tetragonal AgLaOS(001) on a cubic Cu2O(110) substrate was studied in ML-r2SCAN+rVV10 (remark: this method failed a lab check), where its ideal work of separation equals 1.71 J/m2.

A fluorine-on-selenium substitution (FSe) in Ag2HgSnSe3S (Cm) was studied in ML-r2SCAN+rVV10 with HSE06 band edges (remark: further charges may be stable), where its acceptor ionization energy (-/0) equals 0.64 eV.